Calculated results with some random noise added

Q: What does approximate HSE06 give for a nearest-neighbor Y_Al–V_Al pair in sapphire (Al₂O₃) (remark: the host may rearrange around Y_Al–v_Al(+3); Y_Al–v_Al can rearrange into a lower defect; v_Al(+3) can rearrange into a lower defect; the host may rearrange around v_Al(+3); v_Al can rearrange into a lower defect)?
A: The binding energy (positive if they attract) (Fermi level at the valence band's top) is 1.1 eV.